Estimates, from a fitted model

Columns: ML-estimated band gap [eV]; ML-estimated highest zone-center phonon frequency [cm⁻¹]; ML-estimated hardness [HV]
rubidium strontium tin telluride Rb2SrSn3Te8: 1.04 209 115
Ca2FeWO6: 1.37 801 753
Ba(AlC)2: 1.39 596 961
IN: 2.05 1070 84
Ba6Co(CN2)2N3: 1.62 1639 375
BaTeSe3: 1.43 216 134
gallium indium nitride Ga0.51In0.49N (P6_3mc): 1.85 687 1113
La4Ge2.85Si0.15S6O6: 3.64 726 457
lead barium iodide Pb0.25Ba0.75I2: 3.39 114 58
copper indium tin sulfide CuIn0.47Sn0.53S2: 1.33 339 280
ZnIn2Se3.48Te0.52: 1.75 224 191
Ag1.8Se0.85O0.15: 0.58 308 57
CoAl1.9In0.1Cr3S8: 0.86 444 503
R-3m Bi2Te1.4S1.6: 0.26 212 93
C2/c AgMg4As3O12: 4.02 933 700
dysprosium terbium telluride Dy0.16Tb1.84Te3: 0.75 168 209